Q: What does ML-r²SCAN+rVV10 give for melt-quenched amorphous Te-In-Ge (24 at.% In and 19 at.% Ge, balance Te) (remark: a learned potential made the glass)?
A: The formation energy is -0.15 eV per atom.

Task: estimate the ML-r²SCAN+rVV10 result for CrLiSb4O8 in P-4b2.
Answer: bulk elastic modulus 53 GPa

Q: What does ML-HSE06 + spin-orbit coupling give for the AlAs1−xPx (x = 0.375)/Si1−xSnx (x = 0.03125) heterojunction, coherently strained to (110)-oriented GaAs (remark: this method failed a lab check)?
A: The valence band discontinuity ΔEv (positive if higher in AlAs0.625P0.375) is -0.67 eV.

Q: What does ML-r²SCAN+rVV10 with HSE06 band edges give for Cc Cu2SnS3(010) on Cmce P(010)?
A: The valence band discontinuity ΔEv (positive if higher in Cu2SnS3) is -0.56 eV.

Task: estimate the ML-r²SCAN+rVV10 result for P4/mmm CoPt(100) on Pm-3m RuAl(100) (remark: this method failed a lab check).
Answer: work per unit area to separate the interface into two free surfaces 5.50 J/m²

Task: estimate the ML-r²SCAN+D4 result for the (10-11) surface of Sb4TeSe2 in R-3m.
Answer: work function Φ 4.54 eV

Q: What does ML-r2SCAN meta-GGA give for GaCu2Ba3Ti3 in P-62m?
A: The bulk elastic modulus is 36.2 GPa.

Task: estimate the ML-r²SCAN+rVV10 result for Pt3Sn(111) on Si3N4(0001) (α-silicon nitride structure) (remark: this method failed a lab check).
Answer: reversible work per unit area to separate the interface into two free surfaces 2.03 J/m²